Neural-network predictions for materials that may not exist.

ML-DFT-r2SCAN run on SrAgTeF (P4/nmm) finished: optical polarizability = 13.3 Å³ per formula unit
ML-DFT-r2SCAN run on zinc selenate (Pmn2_1, No. 31) finished: electron DOS effective mass = 0.38 m_e
ML-r²SCAN+U run on CrSnF6 (R-3, No. 148), (11-20)-oriented surface finished: occupied surface-state energy referenced to the valence band top = 0.250 eV
ML-r²SCAN+U run on Y2CuMnO5 (Pmn21) finished: ferromagnetic stabilization energy relative to the lowest competing magnetic order = -17 meV per magnetic atom